Output of a DFT surrogate (not calculations)

MoLaSr2O6 in Imm2 was studied in ML-r²SCAN+U, where its predicted VBM–CBM gap equals 1.18 eV.

Within ML-r²SCAN with HSE06 band edges, S on the B site in Lu5BS9 in P-1 (under the most favorable growth conditions for the defect) (remark: further charges may be stable) is found to have a formation energy with the Fermi level at midgap of 1.79 eV.

amorphous Se63Sb32As5 was studied in ML-r²SCAN+rVV10 (remark: a learned potential made the glass), where its formation energy relative to the pure elements equals -0.15 eV atom⁻¹.

FeCr3O6 in R3 was studied in ML-r²SCAN+U, where its effective mass (holes) equals 8.3 mₑ.